Surrogate-model predictions for materials that may not exist:

Within ML-HSE06, AgCu2Bi3O6 (space group P-3m1) is found to have a predicted electronic band gap of 1.89 eV. YFe2BiTe2O12 (space group Pm) was studied in ML-HSE06, where its predicted electronic band gap equals 3.39 eV. CaAl2O4 (monocalcium aluminate) (space group Fd-3m) was studied in ML-HSE06, where its predicted electronic band gap equals 6.00 eV. C13H12AgN3O3 (space group P1) was studied in ML-HSE06, where its predicted electronic band gap equals 3.60 eV. RhPd3B2 (space group C2/m) was studied in ML-HSE06, where its predicted electronic band gap equals 0.00 eV. Within ML-HSE06, Ra6CuAuN3Cl (space group Cmc2_1) is found to have a predicted electronic band gap of 0.10 eV. Within an ML model of an optimally tuned hybrid, Rb2Ni2TeO6 (space group Cmmm) is found to have a predicted electronic band gap of 4.28 eV. C7H7CeN2O8 (space group P-1) was studied in ML-HSE06, where its predicted electronic band gap equals 2.49 eV. SnPtWO6 (space group C2/c) was studied in ML-HSE06, where its predicted electronic band gap equals 1.53 eV. SrSeO4 (strontium selenate) (space group I4_1/amd) was studied in ML-HSE06, where its predicted electronic band gap equals 5.88 eV. Mg3GeO5 (space group P6_3mc) was studied in ML-HSE06, where its predicted electronic band gap equals 3.41 eV. Within ML-HSE06, Rb2ScCuP2 (space group P-4m2) is found to have a predicted electronic band gap of 1.91 eV. C8H7NO3S (space group P2_1/m) was studied in ML-HSE06, where its predicted electronic band gap equals 4.09 eV. ZnIn6PtSe2S3 (space group P-1) was studied in ML-DD-r²SCANH with spin-orbit coupling, where its predicted electronic band gap equals 0.72 eV. Within ML-HSE06, potassium chromium osmium bromide (KCr2OsBr8) (space group P-1) is found to have a predicted electronic band gap of 1.17 eV. Within ML-HSE06, AlTeO4F (space group C2/m) is found to have a predicted electronic band gap of 4.16 eV. rubidium bismuth tin oxide (Rb2Bi2SnO6) (space group Cc) was studied in ML-HSE06, where its predicted electronic band gap equals 3.76 eV. BaNdAgS3 (space group C2/m) was studied in ML-HSE06+D3 (remark: 4f levels left out), where its predicted electronic band gap equals 1.69 eV. Within ML-HSE06, V2Ag3OF12 (space group I4/mcm) is found to have a predicted electronic band gap of 0.00 eV. Within ML-HSE06, beryllium cadmium mercury telluride (Be35Cd2Hg3Te40) (space group Cccm) is found to have a predicted electronic band gap of 1.94 eV. Within ML-HSE06, ZrIn3PbOF9 (space group Cm) is found to have a predicted electronic band gap of 3.19 eV. Bi3Lu4ScH8O8 (space group P-4) was studied in ML-HSE06, where its predicted electronic band gap equals 2.39 eV. Within ML-HSE06, copper nickel zinc oxide (CuNi6ZnO8) (space group P4/mmm) is found to have a predicted electronic band gap of 1.77 eV. Rb2Y6ThHf3O18 (space group P2_1/m) was studied in ML-HSE06, where its predicted electronic band gap equals 5.25 eV. AlCu2BiSe2S2 (space group C2/m) was studied in ML-HSE06, where its predicted electronic band gap equals 1.20 eV. Within ML-HSE06, barium gallium bromide (Ba4GaBr3) (space group P2/c) is found to have a predicted electronic band gap of 0.00 eV. Within ML-HSE06, TlBi3O4Cl2 (space group Amm2) is found to have a predicted electronic band gap of 2.58 eV. Within ML-HSE06, MgCoF5 (space group C2/c) is found to have a predicted electronic band gap of 4.23 eV. NbSiSn3N7 (space group Pm) was studied in ML-HSE06, where its predicted electronic band gap equals 2.06 eV. RbLiO2 (space group P21/c) was studied in ML-HSE06, where its predicted electronic band gap equals 4.57 eV. Cs4TiO4 (cesium orthotitanate) (space group I-4) was studied in ML-evGW0, where its predicted electronic band gap equals 5.55 eV. Within ML-HSE06, calcium iron fluoride (CaFe2F6) (space group C2/m) is found to have a predicted electronic band gap of 3.70 eV.